Estimates, from a fitted model

For each compound: ML-estimated Debye temperature [K]; ML-estimated melting point [K]; ML-estimated bulk modulus [GPa]; ML-estimated modulus of elasticity [GPa]
Sn2Nb5Se: 293 1967 152 177
K4Si3: 230 852 17.0 20.1
Fe(SbSe2)2: 176 876 32.1 35.4
NiEuSrSe4: 201 1305 54 54
Sn2V23Mg2Er8: 281 1520 103 110
MnPb (P63/mmc): 183 1019 44.7 67
Bi4Mg3La3: 193 1448 47.7 67
Ga3Sc0.99Ta0.01: 295 1218 83 97
Ti4Pd2O: 312 1746 186 169
YGe12Pt4: 204 1154 121 57
NiSi7P10: 507 1297 87 124
MgSc6Ge6 (P6/mmm, hexagonal): 423 1809 92 150
Eu3Si2As4: 245 1492 50 80
Ba0.8Sr0.2Ag1.86P2: 239 1358 54 81
Mn2CuTe0.3Mo0.7O6: 380 1335 99 95
DySiCS2: 320 1695 61 84